formula, functional, remark, metal gate effective work function [eV]
Fe3Cr on amorphous HfO2, ML-r²SCAN, a learned potential made the glass; this method failed a lab check, 4.1
crystalline PdZn on amorphous HfO2 with 2 O/nm² between them, ML-r²SCAN, a learned potential made the glass; this method failed a lab check, 5.0
Sc3Bi on amorphous ZrO2, ML-r²SCAN, a learned potential made the glass; this method failed a lab check, 3.5
TcOs–amorphous SiO2 interface, ML-r²SCAN, a learned potential made the glass; this method failed a lab check, 4.3
crystalline Mo3Ti–amorphous Al2O3 interface, ML-r²SCAN, a learned potential made the glass; this method failed a lab check, 4.1
"crystalline Ni3Ir–amorphous Al2O3 interface, with 7 interfacial O atoms per nm²", ML-r²SCAN, a learned potential made the glass; this method failed a lab check, 6.3
crystalline PtVN2–amorphous Al2O3 interface, ML-r²SCAN, a learned potential made the glass; this method failed a lab check, 4.4
crystalline AlN on amorphous HfO2, ML-r²SCAN, a learned potential made the glass; this method failed a lab check, 3.7
crystalline PdRe–amorphous HfSiO4 interface, ML-r²SCAN, a learned potential made the glass; this method failed a lab check, 4.8
"crystalline W3ZrC4–amorphous Al2O3 interface, with 2 interfacial O atoms per nm²", ML-r²SCAN, a learned potential made the glass; this method failed a lab check, 4.9
"crystalline Ti3YN4–amorphous Al2O3 interface, with 4.5 interfacial O atoms per nm²", ML-r²SCAN, a learned potential made the glass; this method failed a lab check, 4.9
Ru–amorphous SiO2 interface, ML-r²SCAN, a learned potential made the glass; this method failed a lab check, 4.4
"crystalline Ir3YN4–amorphous Al2O3 interface, with 4.5 interfacial O atoms per nm²", ML-r²SCAN, a learned potential made the glass; this method failed a lab check, 4.9
Cd3Sr–amorphous Al2O3 interface, ML-r²SCAN, a learned potential made the glass; this method failed a lab check, 3.4
Re3Bi–amorphous HfSiO4 interface, ML-r²SCAN, a learned potential made the glass; this method failed a lab check, 4.5
"AlMo–amorphous Al2O3 interface, with 4.5 interfacial O atoms per nm²", ML-r²SCAN, a learned potential made the glass; this method failed a lab check, 4.1
largely disordered WY on amorphous HfO2 with 7 O/nm² between them, ML-r²SCAN, a learned potential made the glass; this method failed a lab check, 3.3
crystalline HfC on amorphous SiO2, ML-r²SCAN, a learned potential made the glass; this method failed a lab check, 4.3
"crystalline CdTi–amorphous HfSiO4 interface, with 4.5 interfacial O atoms per nm²", ML-r²SCAN, a learned potential made the glass; this method failed a lab check, 4.1
Tc3Ti–amorphous SiO2 interface, ML-r²SCAN, a learned potential made the glass; this method failed a lab check, 4.1
Fe3Ni–amorphous ZrO2 interface, ML-r²SCAN, a learned potential made the glass; this method failed a lab check, 4.3
"Ir3Mg–amorphous ZrO2 interface, with 4.5 interfacial O atoms per nm²", ML-r²SCAN, a learned potential made the glass; this method failed a lab check, 4.6
Sc3Cu–amorphous HfO2 interface, ML-r²SCAN, a learned potential made the glass; this method failed a lab check, 3.4
"Ta3Y–amorphous Al2O3 interface, with 2 interfacial O atoms per nm²", ML-r²SCAN, a learned potential made the glass; this method failed a lab check, 3.5